Estimated by a model fitted to DFT

With ML-estimated HSE06, we obtain for the nearest-neighbour configuration of interstitial Mn and Ca at a site normally held by La in rhombohedral LaAlO3 (R-3c) (remark: shallow levels aren't counted) a ε(+2/+1) referenced to the valence band edge of 1.99 eV.
With ML-estimated r2SCAN, we obtain for interstitial Be diffusion in BN (F-43m) (zinc-blende, charge 0) an activation energy for migration of 1.73 eV.